Surrogate-model predictions

Within estimated HSE06, the first-neighbour pair formed by a single Al atom replacing Ge and the La-on-Ge substitution in rutile GeO2 (remark: shallow levels aren't counted) is found to have a 0/-1 ionization level above the VBM of 0.96 eV.
Within ML-HSE06, Cd on Ga's site next to interstitial N in wurtzite GaN (space group P63mc) (remark: shallow levels aren't counted) is found to have a transition level above valence band (+1/0) of 0.96 eV.